Machine-learning estimates, not calculations

ML-HSE06 run on hexagonal La2O3, substitutional Ge on the La site and the As_La substitutional defect side by side finished: charge-conserving binding energy for As_La(0) + Ge_La(+1) → As_La–Ge_La(+1) = 0.57 eV
ML-r2SCAN run on Al2O3, Ge_int in charge state -2, θ-phase finished: activation energy for migration = 0.62 eV
ML-predicted HSE06 run on monoclinic ZrO2, nearest-neighbor pair of a N atom at an interstitial site and substitutional Ta on the Zr sublattice finished: binding energy of the +2 complex = -0.09 eV
ML-HSE06 run on Hf0.5Zr0.5O2 in hafnia's polar orthorhombic form, with Hf and Zr in alternate (001) planes, C occupying one O site directly beside K occupying one Hf site finished: Fermi-level-dependent binding energy at the conduction band's bottom = -1.58 eV
surrogate r2SCAN run on ZnSe (F-43m), +1 state of As in interstitial configuration, zinc-blende finished: long-range migration barrier = 0.58 eV
ML-HSE06 run on hexagonal GeO2, 1NN complex of Hf on the Ge sublattice with an interstitial K atom finished: binding energy (Fermi level at the conduction band's bottom) = 0.41 eV
ML-HSE06 run on 3C-SiC, Lu substituting for C with an extra Be atom between lattice sites as its nearest neighbour (remark: shallow levels aren't counted) finished: +3/+2 ionization level above the VBM = 0.37 eV
ML-HSE06 run on zinc-blende ZnS, complex of As substituting for S and an Y_Zn substitution (remark: shallow levels aren't counted) finished: +1/0 thermodynamic level (from VBM) = 0.53 eV